Formula	Symmetry	Case	Functional	Remark	Result
tetragonal ZnGeAs$_2$(110) grown on antifluorite K$_2$S(110)	-	-	ML-r2SCAN+rVV10 with HSE06 band edges	-	valence band lineup (ZnGeAs$_2$ measured from K$_2$S) 2.08 eV
β-(In$_{0.25}$Ga$_{0.75}$)$_2$O$_3$–β-Al$_{0.25}$In$_{0.25}$Ga$_{1.5}$O$_3$ heterointerface grown on β-Al$_{0.25}$Ga$_{1.75}$O$_3$(010)	-	-	an ML model of a dielectric-dependent hybrid + SOC	this method failed a lab check	conduction band lineup (β-Al$_{0.25}$In$_{0.25}$Ga$_{1.5}$O$_3$ measured from β-In$_{0.5}$Ga$_{1.5}$O$_3$) 0.51 eV
glassy (Al$_2$O$_3$)$_{0.29}$(MgO)$_{0.529}$(SiO$_2$)$_{0.181}$	-	-	ML-r2SCAN+rVV10	a learned potential made the glass	gravimetric density 2.95 g/cm3
MgLu$_2$Te$_4$	R$\bar{3}$m	-	ML-r2SCAN+rVV10	-	bulk modulus 31.9 GPa
TaSe$_2$Br$_2$ bilayer	-	-	ML-r2SCAN+rVV10	this method failed a lab check	ideal work of separation 0.231 J/m2
Mg2TiO4	Pbam	(110) surface	ML-r²SCAN	-	valence band maximum below the vacuum level 5.66 eV
Al3InS6	P63mc	(11-20) surface, from the bulk band edges	ML-HSE06	-	valence band maximum below the vacuum level 7.06 eV
Cs$_2$NaZrOF$_5$	I4mm	-	ML-r²SCAN	-	m$_h$* 5.3 mₑ
CsInO$_2$(201) surface	Cm	-	ML-r²SCAN	-	γ$_{surf}$ 0.59 J/m2
K$_2$RuONI$_5$	Pnma	migration of the K vacancy, ion charge: 1, path: the easiest	ML-r2SCAN+rVV10 on a learned potential's paths	-	barrier height for migration 0.59 eV
PbGa25N4	P-4m2	-	ML-HSE06	-	estimated electronic band gap 0.00 eV
ordered Ba$_{0.5}$Sr$_{1.5}$Ge	Pmc2$_1$	-	ML-r²SCAN	without LO-TO splitting	highest Γ-point phonon frequency 157 cm-1
C$_{30}$H$_{22}$N$_4$O$_8$	P$\bar{1}$	neutral H-site vacancy (V$_\text{H}$), H-rich	ML-r²SCAN	-	ΔE$_f$ 1.94 eV
Sr$_2$InSi	P2$_1$/m	-	ML-r²SCAN	-	bulk modulus 36.0 GPa
interface between TiN(001) and olivine-structured BeAl$_2$O$_4$(101)	-	-	ML-r2SCAN+rVV10 with HSE06 band edges	-	barrier height Φ$_{Bn}$ 3.65 eV
Rb$_3$Rh$_2$Br$_9$	P6$_3$/mmc	-	ML-r2SCAN+rVV10	-	m$_h$* 4.1 mₑ
glassy (Al$_2$O$_3$)$_{0.633}$(MgO)$_{0.333}$(Nb$_2$O$_5$)$_{0.033}$	-	-	ML-r²SCAN	a learned potential made the glass	zero-frequency dielectric constant 9.2
Sr$_6$Li$_3$Zn$_5$Sn$_2$Ge	P4/mmm	-	ML-HSE06	-	estimated electronic band gap 0.00 eV
EuSn(PO$_4$)$_2$(010) surface	C2/m	-	ML-r²SCAN	-	γ$_{surf}$ 0.68 J/m2
Cu$_2$Be$_{13}$S$_{14}$	P222$_1$	-	ML-r2SCAN+rVV10	-	Tr(κ$_L$)/3 of the isotopically pure material at 300 K (BTE, r2SCAN functional) 6.8 W/m·K
Ag3Sc3AlS8	R-3m	(01-18) surface	ML-r²SCAN	-	ΔE_S* (r2SCAN) -0.12 eV
interface between Pd(001) and Ca-terminated orthorhombic perovskite-structured CaTiO$_3$(010)	-	-	ML-r2SCAN+rVV10 with HSE06 band edges	-	barrier height Φ$_{Bn}$ 1.63 eV
monolayer PdS2 on Au(111)	-	-	ML-r2SCAN+rVV10 with HSE06 band edges	this method failed a lab check	barrier height Φ$_{Bn}$ 0.59 eV
LiSc$_4$Zn$_3$	I4/mmm	-	ML-r²SCAN	-	bulk modulus 69 GPa